# Output of a DFT surrogate for materials that may not exist (not simulated directly)

ML-r2SCAN with HSE06 band edges gives the point defect Eu_Sn in Cu6Zn3Sn3Se4S8 in Cm (growth conditions giving the lowest defect formation energy) (remark: further charges may be stable) a formation energy with Fermi level at valence band top (charge -1) of 2.26 eV.
ML-r2SCAN+rVV10 with HSE06 band edges gives the point defect Pd_Al in Sr2AlGeP in P2_1/m (growth conditions giving the lowest defect formation energy) (remark: further charges may be stable) a formation energy with Fermi level at valence band top (charge -1) of 2.50 eV.
ML-r2SCAN+rVV10 with HSE06 band edges predicts that the point defect In_Cd in Cu2CdSiTe2Se2 in Fmm2 (growth conditions giving the lowest defect formation energy) (remark: further charges may be stable) has a formation energy with Fermi level at valence band top (charge -1) of 2.07 eV.
ML-r2SCAN+rVV10 with HSE06 band edges predicts that the point defect H_i in Sn2PbSe4 in Pnma (growth conditions giving the lowest defect formation energy) (remark: further charges may be stable) has a formation energy with Fermi level at valence band top (charge -1) of 1.93 eV.
ML-r2SCAN with HSE06 band edges gives the point defect H_i in Mg3ZnS4 in Pmn2_1 (growth conditions giving the lowest defect formation energy) (remark: further charges may be stable) a formation energy with Fermi level at valence band top (charge -1) of 4.66 eV.
ML-r2SCAN with HSE06 band edges predicts that the point defect H_i in Zn3GaAlSe6 in R3 (growth conditions giving the lowest defect formation energy) (remark: further charges may be stable) has a formation energy with Fermi level at valence band top (charge -1) of 3.43 eV.
ML-r2SCAN with HSE06 band edges predicts that the point defect P_i in ZGP in I-42d (growth conditions giving the lowest defect formation energy) (remark: further charges may be stable) has a formation energy with Fermi level at valence band top (charge -1) of 4.55 eV.
ML-r2SCAN+rVV10 with HSE06 band edges gives B on Si's site in Ag2CdSiSe3S in Cm (in the growth that favours it most) (remark: further charges may be stable) a formation energy with Fermi level at valence band top (charge -1) of 1.54 eV.
ML-r2SCAN+rVV10 with HSE06 band edges predicts that the point defect Al_Ge in germanium(IV) sulfide in Ibam (growth conditions giving the lowest defect formation energy) (remark: further charges may be stable) has a formation energy with Fermi level at valence band top (charge -1) of 2.01 eV.
ML-r2SCAN with HSE06 band edges predicts that Sb on Sn's site in CaSnF6 in R-3 (in the growth that favours it most) (remark: further charges may be stable) has a formation energy with Fermi level at valence band top (charge -1) of 7.03 eV.
ML-r2SCAN with HSE06 band edges predicts that the point defect Ga_Ge in Ag2BeGeSe4 in I-4 (growth conditions giving the lowest defect formation energy) (remark: further charges may be stable) has a formation energy with Fermi level at valence band top (charge -1) of 0.91 eV.
ML-r2SCAN with HSE06 band edges predicts that the point defect H_i in hafnium titanate in I4_1/a (growth conditions giving the lowest defect formation energy) (remark: further charges may be stable) has a formation energy with Fermi level at valence band top (charge -1) of 6.35 eV.